Estimates, from a fitted model

Columns: ML-estimated band gap [eV]; ML-estimated volume per atom [Å³/atom]; ML-estimated bulk modulus [GPa]; ML-estimated highest optical phonon frequency [cm^-1]
Mg0.3AgW1.7S6 = 1.63 22 37 506
ZnW0.74Mo0.26O4 = 3.34 11.6 140 926
NiAl₂S₄ = 1.55 18.4 52 517
SrPr₀.₉Nd₀.₁CoO₄ = 1.62 13.0 130 669
Cu₈SbSe₆ = 0.87 18.8 62 239
Ba₃Sn₂BrO₆ = 3.14 18.3 80 690
Gd₃BSe₃O₃ = 2.01 19.0 76 1052
Li₀.₁₁₀₄Na₀.₀₀₉₆CoO₂ = 0.98 10.6 90 781
Cu₀.₈Ag₀.₂CONI₀.₀₄ = 3.64 14.8 20 2259
Na₀.₆Li₂.₄AlP₂ = 2.48 17.0 46 478
Gd2Y2P2S11 = 2.69 22 57 564
Y₀.₀₅PrYb₀.₉₅O₃ = 3.95 14.4 140 614
Cs₂Pd₃(Al₄O₇)₄ = 2.92 12.0 130 911
Sn₀.₉₈Ga₀.₀₂O₂ = 3.87 11.8 210 789
KMn₂ClO₈ = 2.27 14.1 32 1071
Al2SrCrHO6 = 3.48 11.3 110 1605
Al3B50C8 = 1.58 7.9 200 1475
Na₂SiZn = 0.81 23 32 322
Y₀.₀₄In₀.₉₆ScO₃ = 4.29 12.2 180 658
Ga₂AuIN₃ [I4̄] = 1.88 18.1 65 969
Cd₃SiSAg₂Se₅ = 1.81 25 49 470
Ge₁.₀₃Te₀.₈₅Ti₀.₁₅ = 0.38 26 35 258
CuCr₁.₂Ti₀.₈Se₄ [Fd3̄m] = 0.40 19.9 76 307
F₂ = 6.13 15.2 4.0 1108
Tl₆OI₂.₄Br₁.₆ [P4/mnc] = 2.12 33 19 307
AlGaAg₂S₄ = 3.00 21 69 440
H₄C₆NClF₆ = 4.77 11.7 9 2941
Ce₀.₉₂Gd₀.₀₈HSe = 1.70 19.5 71 742
H2SnC4S4N4 = 3.02 17.2 10 3468
LaErSe₃ = 1.55 26 68 213
Cs₂MnSe₈ = 1.56 32 15 291
Fe₂Si₀.₂Te₀.₈O₄ = 2.50 12.8 90 882